Estimated by a model fitted to DFT

Formula & Functional & Remark & Separation work [J m-2] \\
\hline
P63/mmc Zr2InN(0001) on I4/mcm Nb5Ge3(101) & ML-predicted r2SCAN+rVV10 & - & 3.85 \\
NiAl(110)/Nb₄AlC₃(0001) & ML-predicted r2SCAN+rVV10 & - & 4.13 \\
SrNb₄O₆(001)/Nb₂Se₉(010) & ML-predicted r2SCAN+rVV10 & this method failed a lab check: work of separation & 1.37 \\
CuAu₃(110)/NiPS₃(001) & ML-predicted r2SCAN+rVV10 & this method failed a lab check: work of separation & 0.86 \\